1. amorphous MgO-SiO$_{2}$-Al$_{2}$O$_{3}$ (molar ratio 50.3:45:4.7): an ML model of a learned potential density 2.65 g/cm³
2. amorphous As$_{46}$Se$_{37}$Te$_{12}$Sb$_{5}$: an ML model of a learned potential density 4.62 g/cm³
3. amorphous Si76Sc12Ti9Ta3 oxynitride with 37% N: an ML model of a learned potential density 3.02 g/cm³
4. amorphous Si$_{0.74}$La$_{0.23}$Ti$_{0.03}$O$_{1.64}$N$_{0.16}$: an ML model of a learned potential density 3.35 g/cm³
5. amorphous Se$_{70}$Ga$_{24}$As$_{6}$: an ML model of a learned potential density 4.43 g/cm³
6. amorphous Se$_{92}$Ga$_{8}$: an ML model of a learned potential density 4.16 g/cm³
7. amorphous Si$_{0.74}$La$_{0.26}$O$_{1.53}$N$_{0.23}$: an ML model of a learned potential density 3.53 g/cm³
8. amorphous Sb34As21Ge11S22Te12: an ML model of a learned potential density 4.98 g/cm³
9. amorphous Se$_{55}$As$_{36}$S$_{9}$: an ML model of a learned potential density 4.07 g/cm³
10. amorphous Se$_{74}$Te$_{20}$Si$_{6}$: an ML model of a learned potential density 4.35 g/cm³
11. amorphous Se$_{56}$Ge$_{22}$Si$_{22}$: an ML model of a learned potential density 3.75 g/cm³
12. amorphous Ge$_{40}$Se$_{40}$Sb$_{13}$S$_{7}$: an ML model of a learned potential density 4.71 g/cm³
13. amorphous Te$_{72}$Ge$_{21}$Sb$_{7}$: an ML model of a learned potential density 5.50 g/cm³
14. amorphous Se$_{36}$Ge$_{29}$S$_{26}$Ga$_{9}$: an ML model of a learned potential density 3.92 g/cm³
15. amorphous Al$_{2}$O$_{3}$-SiO$_{2}$-Y$_{2}$O$_{3}$ (molar ratio 32.4:62.1:5.5): an ML model of a learned potential density 2.73 g/cm³
16. amorphous Al$_{2}$O$_{3}$-Sc$_{2}$O$_{3}$-Y$_{2}$O$_{3}$-SiO$_{2}$ (molar ratio 77.4:6.6:4.7:11.3): an ML model of a learned potential density 3.10 g/cm³
17. amorphous SiO$_{2}$-Y$_{2}$O$_{3}$-SrO (molar ratio 65.9:22:12.2): an ML model of a learned potential density 3.63 g/cm³
18. amorphous Si$_{0.76}$Sr$_{0.12}$Ti$_{0.12}$O$_{1.64}$N$_{0.16}$: an ML model of a learned potential density 2.68 g/cm³
19. amorphous Si60Ta26Mg14 oxide: an ML model of a learned potential density 3.71 g/cm³
20. amorphous Se$_{57}$As$_{29}$Sb$_{14}$: an ML model of a learned potential density 4.56 g/cm³
21. amorphous Ti63Ge19Y18 oxide: an ML model of a learned potential density 4.41 g/cm³
22. amorphous Y55Si45 oxynitride with 23% N: an ML model of a learned potential density 4.21 g/cm³
23. amorphous Sb15As29Ge56: an ML model of a learned potential density 5.12 g/cm³
24. amorphous Te$_{92}$As$_{8}$: an ML model of a learned potential density 5.83 g/cm³
25. amorphous MgO-Al$_{2}$O$_{3}$-Ta$_{2}$O$_{5}$ (molar ratio 67.5:21.9:10.6): an ML model of a learned potential density 4.26 g/cm³
26. amorphous Si$_{0.75}$La$_{0.21}$Ti$_{0.04}$O$_{1.09}$N$_{0.54}$: an ML model of a learned potential density 3.59 g/cm³
27. amorphous La67Si22Y11 oxide: an ML model of a learned potential density 5.42 g/cm³
28. amorphous Si87Ti13 oxide: an ML model of a learned potential density 2.26 g/cm³
29. amorphous Ge13Te87: an ML model of a learned potential density 5.55 g/cm³
30. amorphous S$_{43}$Ge$_{38}$As$_{19}$: an ML model of a learned potential density 3.65 g/cm³
31. amorphous Ti74Ta26 oxide: an ML model of a learned potential density 5.10 g/cm³
32. amorphous Si46Sr42Ta12 oxynitride with 18% N: an ML model of a learned potential density 4.19 g/cm³